{"formula": "Bi3O7Ru", "sg": "No. 38", "xc": "ML-r2SCAN", "remark": "without LO-TO splitting", "highest zone-center phonon [cm⁻¹]": 708}
{"formula": "LuAcS3", "sg": "Pnma", "xc": "ML-HSE06", "estimated band gap [eV]": 2.8}
{"formula": "InSn3Se6", "sg": "P21/m", "case": "(001) surface", "xc": "ML-r2SCAN+rVV10", "work function [eV]": 5.1}
{"formula": "In5Mo3O30W2", "sg": "No. 11", "xc": "ML-HSE06", "electronic permittivity": 3.4}
{"formula": "Al2CoSi", "sg": "No. 123", "xc": "ML-r2SCAN", "formation energy [eV per atom]": -0.2}
{"formula": "amorphous Zr46Ni30P24 oxide", "xc": "ML-r2SCAN", "remark": "a learned potential made the glass", "static dielectric constant": 14}
{"formula": "Mo2O12SrV2", "sg": "No. 12", "xc": "ML-r2SCAN+U", "shear modulus [GPa]": 26}
{"formula": "Bi4K3O6Pd3", "sg": "No. 217", "xc": "ML-r2SCAN", "bulk modulus [GPa]": 55}